Approximate values from a learned model.

ZrSe2 monolayer/TiN(100) interface | ML-r2SCAN+rVV10 with HSE06 band edges (remark: this method failed a lab check) | electron barrier 0.18 eV
GaS monolayer/ZrSiTe interface | ML-r2SCAN+rVV10 with HSE06 band edges (remark: this method failed a lab check) | electron barrier 1.33 eV
MoS2 monolayer/HfSiS interface | ML-r2SCAN+rVV10 with HSE06 band edges (remark: this method failed a lab check) | electron barrier 0.66 eV
phosphorene monolayer/RuO2(110) interface | ML-r2SCAN+rVV10 with HSE06 band edges (remark: this method failed a lab check) | electron barrier 0.35 eV
phosphorene monolayer/CoSi2(111) interface | ML-r2SCAN+rVV10 with HSE06 band edges (remark: this method failed a lab check) | electron barrier 0.56 eV
WSi2N4 monolayer/Co(10-10) interface | ML-r2SCAN+rVV10 with HSE06 band edges (remark: this method failed a lab check) | electron barrier 0.54 eV
PtS2 monolayer/Ru(11-20) interface | ML-r2SCAN+rVV10 with HSE06 band edges (remark: this method failed a lab check) | electron barrier 1.82 eV
Bi2Se3 monolayer/Bi(0001) interface | ML-r2SCAN+rVV10 with HSE06 band edges (remark: this method failed a lab check) | electron barrier -0.77 eV
PbI2 monolayer/VSe2 interface | ML-r2SCAN+rVV10 with HSE06 band edges (remark: this method failed a lab check) | electron barrier 0.95 eV
monolayer MoSe2 on Cu3Au(111) | ML-r2SCAN+rVV10 with HSE06 band edges (remark: this method failed a lab check) | electron barrier 0.63 eV
monolayer MoTe2 on VSe2 | ML-r2SCAN+rVV10 with HSE06 band edges (remark: this method failed a lab check) | electron barrier 1.18 eV
MoSe2 monolayer/Nb2CS2 interface | ML-r2SCAN+rVV10 with HSE06 band edges (remark: this method failed a lab check) | electron barrier 1.64 eV
PdSe2 monolayer/Nb(100) interface | ML-r2SCAN+rVV10 with HSE06 band edges (remark: this method failed a lab check) | electron barrier 1.28 eV
phosphorene monolayer/TiSe2 interface | ML-r2SCAN+rVV10 with HSE06 band edges (remark: this method failed a lab check) | electron barrier 1.27 eV
MoSi2N4 monolayer/Cu(100) interface | ML-r2SCAN+rVV10 with HSE06 band edges (remark: this method failed a lab check) | electron barrier 0.13 eV
PbI2 monolayer/ZrSiTe interface | ML-r2SCAN+rVV10 with HSE06 band edges (remark: this method failed a lab check) | electron barrier 0.71 eV
PbI2 monolayer/Cu(110) interface | ML-r2SCAN+rVV10 with HSE06 band edges (remark: this method failed a lab check) | electron barrier -0.22 eV
MoSe2 monolayer/NiSi2(111) interface | ML-r2SCAN+rVV10 with HSE06 band edges (remark: this method failed a lab check) | electron barrier 0.70 eV
MoSe2 monolayer/PdBi2 interface | ML-r2SCAN+rVV10 with HSE06 band edges (remark: this method failed a lab check) | electron barrier 0.39 eV
monolayer BiOI on Pt(100) | ML-r2SCAN+rVV10 with HSE06 band edges (remark: this method failed a lab check) | electron barrier -0.25 eV
HfSe2 monolayer/Ru(10-11) interface | ML-r2SCAN+rVV10 with HSE06 band edges (remark: this method failed a lab check) | electron barrier 0.29 eV
PdSe2 monolayer/In(001) interface | ML-r2SCAN+rVV10 with HSE06 band edges (remark: this method failed a lab check) | electron barrier 0.65 eV
BiOCl monolayer/Bi(01-12) interface | ML-r2SCAN+rVV10 with HSE06 band edges (remark: this method failed a lab check) | electron barrier -0.22 eV
MoSe2 monolayer/Pt(111) interface | ML-r2SCAN+rVV10 with HSE06 band edges (remark: this method failed a lab check) | electron barrier 1.02 eV